# A fitted model's guesses for possibly hypothetical materials (not simulated directly)

Al2VS4 (space group C2/m), (114) surface plane, from the bulk band edges
functional: ML-r2SCAN
E_vac − E_VBM: 5.1 eV

CdGaAsS (space group R3m), (11-20) surface plane, from the bulk band edges
functional: ML-HSE06
E_vac − E_VBM: 5.6 eV

Ca4TeSeS2 (space group P-6), (20-21) surface plane, from the bulk band edges
functional: ML-HSE06
E_vac − E_VBM: 4.8 eV

NiAl2O4 (space group Fd-3m), (110) surface plane, from the bulk band edges
functional: ML-HSE06
E_vac − E_VBM: 7.1 eV

CaMoP2O7 (space group P-1), (001) surface plane, from the bulk band edges
functional: ML-r2SCAN+U
E_vac − E_VBM: 6.0 eV

Ge3H6P7LiO2 (space group C2/c), (100) surface plane, from the bulk band edges
functional: ML-r2SCAN+rVV10
E_vac − E_VBM: 5.1 eV

Mg3WN4 (space group Pmn2_1), (110) surface plane, from the bulk band edges
functional: ML-HSE06
E_vac − E_VBM: 5.4 eV

Zr6CrPd2S12 (space group C2/m), (201) surface, from the bulk band edges
functional: ML-r2SCAN+rVV10
E_vac − E_VBM: 5.0 eV

BaSrZr2SeS5 (space group Pmc2_1), (010) surface plane, from the bulk band edges
functional: ML-HSE06
E_vac − E_VBM: 6.1 eV

SrPF5 (space group Pbcm), (011) surface plane, from the bulk band edges
functional: ML-r2SCAN
E_vac − E_VBM: 7.1 eV

Ca2GdO3F (space group P1), (010) surface, from the bulk band edges
functional: ML-HSE06
E_vac − E_VBM: 5.4 eV

MoO2 (space group Pca21), (203) surface, from the bulk band edges
functional: ML-HSE06
E_vac − E_VBM: 5.9 eV